# ML estimates for known or invented materials

triclinic Na2Si2TeO7 [P1, triclinic] by ML-DFT-HSE06 → ε_inf 2.75
tetragonal Ga16BiS15 [P-4m2, tetragonal] by ML-DFT-r2SCAN → ion-clamped dielectric constant (r²SCAN) 6.95
triclinic Mg4HfN4 [P-1, triclinic] by ML-HSE06, on the structure from r²SCAN → high-frequency dielectric constant (HSE06) 5.04
monoclinic BaCoF5 [P2_1/c, monoclinic] by ML-r²SCAN+U and HSE06 → ε_inf 2.51
cubic BaCu3Sn4O12 [Im-3, cubic] by ML-r²SCAN and HSE06 → ε_inf 4.36
monoclinic SrMnSi2O6 [C2/c, monoclinic] by ML-HSE06, on the structure from r²SCAN+U → ε_inf 2.92
triclinic RbTlGeS3 [P1, triclinic] by ML-DFT-r2SCAN → ion-clamped dielectric constant (r²SCAN) 4.70
monoclinic YAlCu2Hg6O10 [C2/m, monoclinic] by ML-DFT-HSE06 → ε_inf 5.09
rhombohedral Al2WN4 [R-3, rhombohedral] by ML-DFT-r2SCAN → ion-clamped dielectric constant (r²SCAN) 5.05
tetragonal Ba2CdWO6 [I4/m, tetragonal] by ML-DFT-HSE06 → ε_inf 4.24
hexagonal Rb2LiAlP2 [P-6, hexagonal] by ML-DFT-r2SCAN → ε_inf 5.54
triclinic C22H18N4O4 [P-1, triclinic] by ML-DFT-HSE06 → ε_inf 3.08
trigonal TlSr2RhNb2O9 [P-3m1, trigonal] by ML-r²SCAN and PBEsol+U → ε_inf 7.83
Mg2B24N [P-4n2] by ML-DFT-HSE06 → ε_inf 7.36
H16C20INO2 [P-1] by ML-DFT-r2SCAN → ion-clamped dielectric constant (r²SCAN) 3.16
rhombohedral NaLaS2 [R-3m, rhombohedral] by ML-DFT-r2SCAN → ion-clamped dielectric constant (r²SCAN) 4.74